ML-r2SCAN predicts that FeCo2Cu2AgSe7 (space group P63mc) has a plasma energy of 1.6 eV.

ML-r2SCAN gives the AlP (110)–RuAl interface an interfacial energy γ of 1.1 J/m^2.

ML-r2SCAN predicts that the largely disordered Sc3Pt–amorphous Al2O3 interface, with 4.5 O/nm² at the interface (remark: a learned potential made the glass; this method failed a lab check) has an effective work function of the metal on the dielectric of 3.3 eV.

ML-r2SCAN predicts that the AuBe–amorphous Al2O3 interface, with 7 O/nm² at the interface (remark: a learned potential made the glass; this method failed a lab check) has an effective work function of the metal on the dielectric of 4.8 eV.

ML-r2SCAN+rVV10 predicts that non-crystalline As16Sn21Se63 (remark: a learned potential made the glass) has an E_form of -0.2 eV/atom.

ML-r2SCAN predicts that the (301) surface of ZrV2Al4 (space group I4/mmm) has a workfunction of 4.1 eV.

ML-r2SCAN gives CaSc6Zn6GaSi (space group Cmcm) a plasma energy of 2.4 eV.

ML-r2SCAN gives AcY2AuO6 (space group Cmmm) (remark: without LO-TO splitting) a top zone-centre optical mode of 657 cm⁻¹.

ML-r2SCAN predicts that Cd3In on amorphous HfO2 (remark: a learned potential made the glass; this method failed a lab check) has an effective work function of the metal on the dielectric of 3.9 eV.

ML-r2SCAN with HSE06 band edges gives substitutional Na on the Ca site in Ca9Ti4ZnO18 (space group R-3m) (in the growth that favours it most) (remark: further charges may be stable) a defect formation energy with E_F halfway between the VBM and CBM of -0.2 eV.

ML-r2SCAN+rVV10 with HSE06 band edges gives a film of anti-bixbyite Mg3P2 (110) on TiO2 (101) [I41/amd] a barrier height for holes going from Mg3P2 to TiO2 of 2.7 eV.

ML-r2SCAN gives CsY2Cu3S5 (space group P4/mmm) a hole effective mass of 1.2 m_e.

ML-r2SCAN gives the largely disordered TiZn–amorphous ZrO2 interface (remark: a learned potential made the glass) an unrelaxed work of separation of 3.6 J/m^2.

ML-r2SCAN+rVV10 and PBEsol+U predicts that Ba2TeSe5 (space group P-1) has an ε(0) of 21.

ML-r2SCAN predicts that Sr3Ni2Ge4 (space group Pnma) has a formation energy per atom of -0.6 eV/atom.

ML-r2SCAN predicts that amorphous As55Al45 oxide (remark: a learned potential made the glass) has an E_form of -2.4 eV/atom.

ML-r2SCAN gives the (010) surface of CaLaAuSi3 (space group Fmmm) a surface formation energy of 1.2 J/m^2.

ML-r2SCAN gives Rb3CeBi3S8 (space group R-3m) an ε_∞ (r2SCAN) of 6.2.

ML-r2SCAN predicts that Hf3Al2 (space group P42/mnm) has an intrinsic resistivity at 300 K of 121 μΩ·cm.

ML-r2SCAN predicts that the interchange of one Zn atom and one Co atom in Er4Co7Zn6 (space group Im-3m) (charge: 0) has a formation energy of a close antisite pair of 0.3 eV.

ML-r2SCAN with HSE06 band edges gives the Ga2AsP (110)–MoNi4 interface (remark: this method failed a lab check) an electron Schottky barrier of 1.1 eV.

ML-r2SCAN+rVV10 predicts that amorphous Hf65Ta18Al17 oxynitride with 34% N (remark: a learned potential made the glass) has an E_form of -2.8 eV/atom.

ML-r2SCAN gives the (112) surface of ZnCAs2 (space group I-42d) a surface formation energy of 0.4 J/m^2.

ML-r2SCAN gives a neutral Sn vacancy in PdCuSn (space group I4mm) (Sn-rich) a ΔE_f of 0.8 eV.

ML-r2SCAN+U gives Cs2BaPu3Cr2PbO11 (space group Cm) an average electron effective mass of 11 m_e.

ML-r2SCAN+rVV10 gives Cu2GaTePo4 (space group P1) a plasma energy of 2.9 eV.

ML-r2SCAN predicts that a-SiO2/a-HfO2 (oxide layer: 50% Ca + 50% Sm) (remark: a learned potential made the glass; this method failed a lab check; the HfO2 is largely crystalline) has a Vth change of -0.72 V.

ML-r2SCAN+rVV10 gives monolayer PbI2 on Sn(101) an unrelaxed work of separation W_sep of 0.2 J/m^2.

ML-r2SCAN predicts that a neutral O vacancy in CdSeO4 (space group I41/a) (O-rich) has a ΔE_f of 1.2 eV.

ML-r2SCAN gives Nb3Ga on Ga2AsP(001) an interfacial energy γ of 0.4 J/m^2.

an ML model of a learned potential gives non-crystalline Si0.57La0.29Ti0.14O1.006N0.566 a specific mass of 4.1 g/cm³.

ML-r2SCAN+rVV10 with HSE06 band edges predicts that monolayer MoSi2N4 on HfN(100) (remark: this method failed a lab check) has an electron Schottky barrier of -0.1 eV.